Estimates from a network trained on simulations for materials that may not exist (not calculations).

Calculations on Mg3Ba on amorphous HfO2 with ML-r²SCAN (remark: a learned potential made the glass) yield a unrelaxed work of separation of 1.9 J/m².
Calculations on a dilute Mn solute in β-W with ML-r²SCAN yield a heat of solution from its element of 0.5 eV.